Surrogate-model predictions

ML-HSE06 predicts that the first-neighbour pair formed by O substituting for Se and the Na_i defect in zinc-blende ZnSe has a binding energy with the Fermi level at the conduction band's bottom of 0.15 eV. ML-estimated HSE06 predicts that Lu on the Hf sublattice in the first coordination shell of an interstitial Ni atom in monoclinic HfO2 has a binding energy (positive if they attract) (Lu_Hf(-1) + Ni_i(-2) → Lu_Hf–Ni_i(-3)) of -0.11 eV. ML-estimated HSE06 gives the first-neighbour pair formed by substitutional N on the As site and a single Ga vacancy in In0.5Ga0.5As, with In and Ga in alternate (001) planes (the real alloy is mostly random) a fixed-charge binding energy (q = -1) of 0.33 eV. ML-predicted HSE06 gives Li on Si's site next to interstitial F in 4H-SiC in P63mc (remark: shallow levels aren't counted) a +1/0 transition level relative to the CBM (downward) of 2.83 eV. ML-HSE06 gives Cd on the Hf sublattice in the first coordination shell of the W-on-Hf substitution in HfZrO4 in Pc (an ordered alloy) (remark: shallow levels aren't counted) a E_C − ε(-3/-5) of 0.33 eV. ML-predicted HSE06 gives the +1 state of Cu(Ge) diffusing via V(Ge) in Ge (diamond-cubic) an energy barrier for diffusion (excluding formation) of 0.88 eV. ML-HSE06 predicts that Al on Ge's site next to Se on O's site in rutile GeO2 (remark: shallow levels aren't counted) has a ε(+3/+1) above the valence band maximum of 0.74 eV. ML-r2SCAN gives Zn_int carrying total charge +2 in ZrSiO4 in I41/amd (zircon-type) a migration barrier of 0.1 eV. estimated HSE06 predicts that Y on Al's site next to interstitial F in α-Al2O3 in R-3c has a binding energy (positive if they attract) (Fermi level at the conduction band's bottom) of 0.7 eV. surrogate r2SCAN gives interstitial W diffusion in GaSb in F-43m (zinc-blende, charge +2) a migration energy of 1.2 eV. ML-estimated HSE06 gives a defect pair of an As-on-Ca substitution and the vanadium interstitial in cubic calcium fluoride (remark: shallow levels aren't counted) a (2+/+) charge transition level below the CBM of 4.97 eV. surrogate HSE06 predicts that a complex of a cobalt atom occupying a silicon site and selenium substituting for silicon in diamond cubic Si in Fd-3m (remark: shallow levels aren't counted) has a transition level below conduction band (+1/0) of 0.19 eV. ML-predicted HSE06 predicts that the first-neighbour pair formed by Al at a site normally held by Hf and Na occupying one Si site in hafnon (HfSiO4) (remark: shallow levels aren't counted) has a +1/0 thermodynamic level (from VBM) of 0.79 eV. estimated HSE06 predicts that a single Na interstitial with an extra Cu atom between lattice sites as its nearest neighbour in monoclinic ZrO2 in P21/c has a binding energy (positive if they attract) (Cu_i(-1) + Na_i(+1) → Cu_i–Na_i(0)) of 0.58 eV. surrogate HSE06 predicts that a lithium atom occupying an aluminum site paired with interstitial beryllium in rhombohedral LaAlO3 in R-3c has a neutral complex dissociation energy of 9.15 eV. surrogate HSE06 predicts that the 1NN complex of one F atom in an interstitial position with the Cu_i defect in quartz (SiO2) in P3221 has a complex binding energy with E_F at mid-gap of 1.45 eV.